Estimated by a model fitted to DFT

When a film of cubic V(110) on tetragonal PbClF(001) is calculated with ML-r2SCAN+rVV10 (remark: this method failed a lab check: work of separation), the W_sep is 1.45 J/m². We ran ML-r2SCAN+rVV10 on a film of hexagonal Cd(10-10) on cubic Ni3Si(110) and found that its W_sep is 3.14 J/m². When P41212 Ti5Si4(001) on P42/mnm MgSb2O6(100) is calculated with ML-r2SCAN+rVV10 (remark: this method failed a lab check: work of separation), the W_sep is 3.82 J/m². We ran ML-r2SCAN+rVV10 on a film of cubic YH2(111) on cubic Ir2P(110) and found that its W_sep is 2.75 J/m². When R-3m Pt2Te3(0001) on Pm-3m LaMg(100) is calculated with ML-r2SCAN+rVV10, the W_sep is 1.85 J/m². We ran ML-r2SCAN+rVV10 on a film of cubic TbMg(100) on cubic Si(100) (remark: this method failed a lab check: work of separation) and found that its W_sep is 3.54 J/m². When a film of tetragonal Hf2Si(101) on tetragonal Zr2Ni(101) is calculated with ML-r2SCAN+rVV10, the W_sep is 4.12 J/m². When a film of cubic VFeSb(110) on orthorhombic InS(100) is calculated with ML-r2SCAN+rVV10, the W_sep is 1.69 J/m². When Fd-3m Ge(111) on P4/nmm LaOF(101) is calculated with ML-r2SCAN+rVV10, the W_sep is 1.21 J/m². We ran ML-r2SCAN+rVV10 on I4/mmm Gd2BiO2(001) on Im-3m Ta(100) and found that its W_sep is 3.21 J/m². We ran ML-r2SCAN+rVV10 on a film of trigonal La2O2S(0001) on monoclinic LaNbO4(22-1) and found that its W_sep is 1.2 J/m². When Fm-3m Au(100) on Pm-3m Fe4N(111) is calculated with ML-r2SCAN+rVV10, the W_sep is 3.46 J/m². When a film of cubic LaH2(110) on cubic BaNbO3(110) is calculated with ML-r2SCAN+rVV10, the W_sep is 1.39 J/m². When a film of hexagonal HfB2(11-20) on cubic ZrMo2(100) is calculated with ML-r2SCAN+rVV10, the W_sep is 5.4 J/m². We ran ML-r2SCAN+rVV10 on a film of hexagonal ScB2(11-20) on orthorhombic Ba2ZnAs2(010) (remark: this method failed a lab check: work of separation) and found that its W_sep is 1.22 J/m². When Pm-3m NdZn(110) on Pbcn Rh2O3(100) is calculated with ML-r2SCAN+rVV10 (remark: this method failed a lab check: work of separation), the W_sep is 3.65 J/m². We ran ML-r2SCAN+rVV10 on Pna21 ZnSiN2(010) on Fm-3m ScN(100) and found that its W_sep is 1.27 J/m². When I4/mmm Pt2Si(101) on R-3m KSmS2(10-14) is calculated with ML-r2SCAN+rVV10 (remark: this method failed a lab check: work of separation), the W_sep is 0.97 J/m². We ran ML-r2SCAN+rVV10 on Pm-3m HfRu(110) on Pm-3m TaIr3(110) and found that its W_sep is 5.19 J/m². We ran ML-r2SCAN+rVV10 on a film of hexagonal YB2(10-10) on tetragonal LaCuOSe(101) (remark: this method failed a lab check: work of separation) and found that its W_sep is 2.32 J/m². We ran ML-r2SCAN+rVV10 on P21/m Ir4Si5(001) on Fm-3m Pb(111) and found that its W_sep is 2.03 J/m². When Fm-3m Ag(111) on P63/mmc MnTe(10-10) is calculated with ML-r2SCAN+rVV10 (remark: this method failed a lab check: work of separation), the W_sep is 0.79 J/m². When Pnma Ir2Si(001) on R-3 MgTiO3(01-12) is calculated with ML-r2SCAN+rVV10 (remark: this method failed a lab check: work of separation), the W_sep is 1.33 J/m². We ran ML-r2SCAN+rVV10 on a film of cubic Pt(110) on cubic GeTe(100) (remark: this method failed a lab check: work of separation) and found that its W_sep is 2.75 J/m².